These calculated values have been blurred a little, so none is exact.

Within the approximate r²SCAN approximation, the interface segregation energy with respect to a bulk-like site in GaN for Sc_Ga or Sc_In at the In₀.₂₅Ga₀.₇₅N/GaN(0001) interface (sheet concentration of 0.95×10¹⁴ atoms/cm²) (remark: a nearly equal site gives another shift) takes the value 0.02 eV.
Note that the approximate r²SCAN energy of the highest saddle point for an impurity jump for migration of the Bi_Si–V_Si pair in 4H-SiC (charge state +1, unpaired electrons: 2) is 4.76 eV.
Evaluating the E_v(Bi₂Te₂Se) - E_v(HfS₂) for a HfS₂/Bi₂Te₂Se heterobilayer (remark: this method failed a lab check: barrier for holes) with approximate r2SCAN+rVV10 with HSE06 band edges gives about 1.48 eV.
At the approximate HSE06 level, the interface segregation energy with respect to a bulk-like site in AlAs for Zn_Al or Zn_Ga at the AlAs/GaAs(001) interface (sheet concentration of 1.56×10¹⁴ atoms/cm²) is about -0.22 eV.
The short answer is that the approximate r²SCAN minimum computed energy of the pair at 4.44 Å relative to the pair at its shortest separation (total charge 0) for Se on S's site next to a vacancy of S in 2H-MoS2 (P63/mmc) is about -0.03 eV.
Based on approximate r2SCAN+rVV10 with HSE06 band edges, the E_c(Mg₂Si) - E_c(ZnSiAs₂) for the Fm3̄m Mg₂Si(110)/I4̄2d ZnSiAs₂(110) interface is estimated at -0.5 eV.
In the approximate r2SCAN+rVV10 with HSE06 band edges description of a BN/WSe₂ heterobilayer, the E_c(BN) - E_c(WSe₂) is about 2.2 eV.
For As on B's site next to As on B's site in cubic BAs (F-43m), the pairing energy (neutral pair from neutral constituents, isolated defects minus complex) at the approximate HSE06 level of theory is 0.52 eV.
The approximate r²SCAN interface segregation energy with respect to a bulk-like site in In₀.₅Al₀.₅P for Si in place of Al, Ga or In at the interface of In0.5Al0.5P on In0.5Ga0.5P(001) (1.55×10¹⁴ per cm²) is -0.07 eV.
Going by approximate r2SCAN+rVV10 with HSE06 band edges, the E_v(BiOCl) - E_v(BN) for a BN/BiOCl heterobilayer (remark: this method failed a lab check: barrier for holes) should be -1.1 eV.
In this work, the shift in the Schottky barrier for electrons for the Si/amorphous Mo₀.₃₃Si₀.₆₇ interface (sample 1) with Se in place of Si at site 1 of layer 1 (neighboring atoms: 1 Mo and 4 Si) at the approximate HSE06+SOC level is about 0.27 eV.
In the approximate HSE06 description of a pair made of a native F interstitial and substitutional Na on the Ca site (Fᵢ–Na_Ca) in α-CaF₂, the (0/1−) acceptor level below the conduction band is 7.73 eV.
Question: For migration of the Sn_Si–V_Si pair in 3C-SiC (charge state +1, unpaired electrons: 1), what is the energy of the highest saddle point for an impurity jump in approximate r²SCAN? Answer: 6.03 eV.
For the pairing energy (neutral pair from neutral constituents, isolated defects minus complex) for Al on Ga's site next to Ge on Ga's site in wurtzite GaN (P63mc), the approximate HSE06 value is about 0.5 eV.
For the (1+/0) donor level above the valence band for a pair made of substitutional Si and substitutional N (SiGe–NGe) in diamond-cubic Ge, the approximate HSE06 value is 0.8 eV.
Applied to YAs on AlP(001) (remark: this method failed a lab check: a barrier's change between two contacts on one III–V crystal; this method failed a lab check: a barrier's change between two nitrides or other such compounds on Si or Ge), approximate r2SCAN with HSE06 band edges gives the n-type SBH as 0.37 eV.
When Imm2 Cu2SnTe3(010) on Pnma GeSe(001) (remark: this method failed a lab check: work of separation) is treated with approximate r2SCAN+rVV10, the W_sep is about 0.51 J m⁻².
